Neither calculated nor measured, every value below is a machine-learned model's estimate of what the named method would find. Some random noise has been added.

This section concerns the Au(001)/CoSi(110) interface after the addition of 0.60 ML of S (remark: this method has passed no lab check, and failed one on pairs that react), whose work of separation (relaxed separated slabs minus the joined interface, per unit area, with the impurity on its preferred side) in ML-estimated r2SCAN+rVV10 is 0.6 J/m^2.
Property: total vacancy-dopant binding energy; system: a cluster of four Al substituted next to a vacancy in diamond-cubic germanium (Fd-3m) (remark: all defects neutral); ML-estimated hybrid DFT (HSE06) value: 2.1 eV.
The association energy (positive means attraction) for neutral pair from neutral constituents obtained with ML-estimated hybrid DFT (HSE06) for a complex of a silver-for-zirconium substitution and an oxygen vacancy in zircon-type ZrSiO4 is 5.80 eV.
ML-estimated r2SCAN+rVV10 predicts the work of separation (relaxed separated slabs minus the joined interface, per unit area, with the impurity on its preferred side) for TiN(001)/PtSi(111) with 8.3 atoms of S per square nanometre between film and substrate (remark: this method has passed no lab check, and failed one on pairs that react) to be about 1.51 J/m^2.
For reference, the ML-estimated hybrid DFT (HSE06) Eb for neutral pair from neutral constituents (positive means attraction) for the barium-sulfur pair (Ba_Ga–S_i) in zinc-blende gallium antimonide is about 1.7 eV.
What does ML-estimated hybrid DFT (HSE06) give for the neutral-pair binding energy (positive when the pair is more stable than its separate neutral parts) of substitutional In on the Te site in the first coordination shell of vanadium at a site normally held by Te in ML MoTe2? 0.6 eV.
Within ML-estimated DFT (r2SCAN), the solute segregation energy (energy with the dopant at its preferred interface site less that with it in the semiconductor) for Sb on a host lattice site at the interface between NiSi2 and SiGe(100) (remark: an idealized interface) comes to -1.26 eV.
For Ga(010) bonded to VN(110) with P at a dose of 1.4e15 cm^-2 in between (remark: not checked against measurements), ML-estimated DFT (r2SCAN) gives the relaxed separation energy per unit area as about 0.7 J/m^2.
As for the Mo(110)/Ti-terminated TiB2(0001) interface with an amount of F equivalent to 1/4 ML (remark: this method has passed no lab check, and failed one on pairs that react), the work of separation (relaxed separated slabs minus the joined interface, per unit area, with the impurity on its preferred side) with ML-estimated r2SCAN+rVV10 comes out at about 3.54 J/m^2.
For a system consisting of Ti2N(101) coated with La(111), with F at a dose of 6.2e14 cm^-2 at the boundary (remark: this method has passed no lab check, and failed one on pairs that react), the ML-estimated r2SCAN+rVV10 relaxed separation work is about 1.99 J/m^2.
When the Ag_i defect at the interface between Au and Si(100) (remark: an idealized interface) is treated with ML-estimated DFT (r2SCAN), the segregation energy (best interface site versus semiconductor bulk, negative values favour pile-up) is -2.27 eV.
Question: For interstitial Hf next to interstitial Zr in diamond-cubic Ge (Fd-3m), what is the pairing energy (neutral defects, positive means attraction) in ML-estimated hybrid DFT (HSE06)? Answer: about 1.6 eV.
In the ML-estimated hybrid DFT (HSE06) description of interstitial Al next to interstitial Hf in diamond cubic Si (Fd-3m), the binding energy (positive means attraction) for neutral defects is 0.9 eV.
Within the ML-estimated DFT (r2SCAN) approximation, the relaxed work of separation (cost per unit area of detaching the film, with the impurity on the more favourable face) for the Sn(100)/TaC(001) stack with N at a coverage of 1 ML between the layers (remark: not checked against measurements) takes the value about 0.4 J/m^2.
The neutral-pair binding energy for an adsorbed Pt atom in the first coordination shell of one Ga atom in place of a host W atom in ML WSe2, according to ML-estimated hybrid DFT (HSE06), is 2.7 eV.
The short answer is that the ML-estimated r2SCAN+rVV10 relaxed adhesion energy (work per area to split the interface, minimized over which surface keeps the impurity) for a film of Ir(111) on Na2O(111) with P at a coverage of 1/3 ML at the interface (remark: this method failed a lab check: a work of adhesion's change between two substrates) is about 0.5 J/m^2.
The ML-estimated hybrid DFT (HSE06) result for the binding energy (energy released when two neutral defects form a neutral pair) of an adsorbed Zn atom as a nearest neighbour of substitutional Ge on the W site in ML WSe2 is about 2.42 eV.
The short answer is that the ML-estimated DFT (r2SCAN) relaxed interfacial work of separation for the Ba(110)-on-MoC(10-10) interface carrying a sheet density of 2.8e14 Zr atoms per cm² (remark: not checked against measurements) is about 1.9 J/m^2.
